ML estimates for real and hypothetical materials (not first-principles results)

ML-r2SCAN with HSE06's shift predicts that amorphous Te78Pb22 oxide (remark: a learned potential made the glass; this method failed a lab check) has a predicted Tauc gap energy ET of 3.57 eV.

ML-r2SCAN with HSE06's shift gives amorphous SiGaZrOx (Si:Ga:Zr = 89:6:5) (remark: a learned potential made the glass; this method failed a lab check) a predicted Tauc gap energy ET of 6.24 eV.

ML-r2SCAN with HSE06's shift predicts that amorphous Al–P–S (21 at.% Al, 27 at.% P and 52 at.% S) (remark: a learned potential made the glass; this method failed a lab check) has a predicted Tauc gap energy ET of 2.60 eV.

ML-r2SCAN with HSE06's shift gives amorphous B94Pb6 oxide (remark: a learned potential made the glass; this method failed a lab check) a predicted Tauc gap energy ET of 6.34 eV.

ML-r2SCAN with HSE06's shift predicts that amorphous Ga13Se42S45 (remark: a learned potential made the glass; this method failed a lab check) has a predicted Tauc gap energy ET of 1.50 eV.

ML-r2SCAN with HSE06's shift predicts that amorphous Mg75Y25 oxynitride with 49% N (remark: a learned potential made the glass; this method failed a lab check) has a predicted Tauc gap energy ET of 2.80 eV.

ML-r2SCAN with HSE06's shift gives amorphous Ge–Si–As (54 at.% Ge, 34 at.% Si and 12 at.% As) (remark: a learned potential made the glass; this method failed a lab check) a predicted Tauc gap energy ET of 0.83 eV.

ML-r2SCAN with HSE06's shift gives amorphous GeZnTaOx (Ge:Zn:Ta = 78:14:8) (remark: a learned potential made the glass; this method failed a lab check) a predicted Tauc gap energy ET of 4.51 eV.

ML-r2SCAN with HSE06's shift gives amorphous Ge–Si–Te–Se (19 at.% Ge, 20 at.% Si, 31 at.% Te and 30 at.% Se) (remark: a learned potential made the glass; this method failed a lab check) a predicted Tauc gap energy ET of 1.11 eV.

ML-r2SCAN with HSE06's shift predicts that amorphous Ga0.57Nb0.43Ox (remark: a learned potential made the glass; this method failed a lab check) has a predicted Tauc gap energy ET of 4.41 eV.

ML-r2SCAN with HSE06's shift predicts that amorphous Ta96Sc4 oxide (remark: a learned potential made the glass; this method failed a lab check) has a predicted Tauc gap energy ET of 4.67 eV.

ML-r2SCAN with HSE06's shift predicts that amorphous Hf80Al20 oxynitride with 32% N (remark: a learned potential made the glass; this method failed a lab check) has a predicted Tauc gap energy ET of 3.72 eV.

ML-r2SCAN with HSE06's shift gives amorphous Zr0.53Ti0.27Al0.2Ox (remark: a learned potential made the glass; this method failed a lab check) a predicted Tauc gap energy ET of 4.38 eV.

ML-r2SCAN with HSE06's shift gives amorphous Cu90Mg10 oxide (remark: a learned potential made the glass; this method failed a lab check) a predicted Tauc gap energy ET of 3.17 eV.

ML-r2SCAN with HSE06's shift predicts that amorphous Ta–Ge–B (36 at.% Ta, 58 at.% Ge and 6 at.% B) (remark: a learned potential made the glass; this method failed a lab check) has a predicted Tauc gap energy ET of 2.11 eV.

ML-r2SCAN with HSE06's shift gives amorphous Ge–P–Te–S (26 at.% Ge, 12 at.% P, 43 at.% Te and 19 at.% S) (remark: a learned potential made the glass; this method failed a lab check) a predicted Tauc gap energy ET of 0.69 eV.

ML-r2SCAN with HSE06's shift predicts that amorphous silicon magnesium boron calcium oxynitride (Si0.5Mg0.27B0.14Ca0.09O1.084N0.324) (remark: a learned potential made the glass; this method failed a lab check) has a predicted Tauc gap energy ET of 5.53 eV.

ML-r2SCAN with HSE06's shift predicts that amorphous In0.59Ta0.3Na0.11Ox (remark: a learned potential made the glass; this method failed a lab check) has a predicted Tauc gap energy ET of 3.53 eV.

ML-r2SCAN with HSE06's shift gives amorphous Zr0.65Si0.31Na0.04Ox (remark: a learned potential made the glass; this method failed a lab check) a predicted Tauc gap energy ET of 5.37 eV.

ML-r2SCAN with HSE06's shift gives amorphous As–Te–Se (26 at.% As, 31 at.% Te and 43 at.% Se) (remark: a learned potential made the glass; this method failed a lab check) a predicted Tauc gap energy ET of 1.00 eV.

ML-r2SCAN with HSE06's shift gives amorphous P11Si8Te62S19 (remark: a learned potential made the glass; this method failed a lab check) a predicted Tauc gap energy ET of 0.67 eV.

ML-r2SCAN with HSE06's shift predicts that amorphous K43Na32Si25 oxide (remark: a learned potential made the glass; this method failed a lab check) has a predicted Tauc gap energy ET of 4.19 eV.

ML-r2SCAN with HSE06's shift gives amorphous Si45Al24Co18B13 oxide (remark: a learned potential made the glass; this method failed a lab check) a predicted Tauc gap energy ET of 4.83 eV.

ML-r2SCAN with HSE06's shift predicts that amorphous Si0.64Zn0.36Ox (remark: a learned potential made the glass; this method failed a lab check) has a predicted Tauc gap energy ET of 4.53 eV.

ML-r2SCAN with HSE06's shift gives amorphous zirconium lanthanum strontium oxynitride (Zr0.87La0.09Sr0.04O1.564N0.234) (remark: a learned potential made the glass; this method failed a lab check) a predicted Tauc gap energy ET of 3.87 eV.

ML-r2SCAN with HSE06's shift predicts that amorphous Mg52Si28Al20 oxide (remark: a learned potential made the glass; this method failed a lab check) has a predicted Tauc gap energy ET of 5.39 eV.

ML-r2SCAN with HSE06's shift predicts that amorphous Sn–Ge–Te–Se (10 at.% Sn, 45 at.% Ge, 29 at.% Te and 16 at.% Se) (remark: a learned potential made the glass; this method failed a lab check) has a predicted Tauc gap energy ET of 0.40 eV.

ML-r2SCAN with HSE06's shift predicts that amorphous aluminum lanthanum yttrium strontium oxynitride (Al0.38La0.27Y0.25Sr0.1O0.883N0.378) (remark: a learned potential made the glass; this method failed a lab check) has a predicted Tauc gap energy ET of 3.60 eV.

ML-r2SCAN with HSE06's shift gives amorphous Hf0.67Ti0.28Al0.05Ox (remark: a learned potential made the glass; this method failed a lab check) a predicted Tauc gap energy ET of 4.30 eV.

ML-r2SCAN with HSE06's shift predicts that amorphous Ta–In–Te–S (14 at.% Ta, 12 at.% In, 25 at.% Te and 49 at.% S) (remark: a learned potential made the glass; this method failed a lab check) has a predicted Tauc gap energy ET of 1.17 eV.

ML-r2SCAN with HSE06's shift gives amorphous Hf0.47Sr0.34B0.19Ox (remark: a learned potential made the glass; this method failed a lab check) a predicted Tauc gap energy ET of 5.63 eV.

ML-r2SCAN with HSE06's shift predicts that amorphous Ge–Si–Se (15 at.% Ge, 13 at.% Si and 72 at.% Se) (remark: a learned potential made the glass; this method failed a lab check) has a predicted Tauc gap energy ET of 1.79 eV.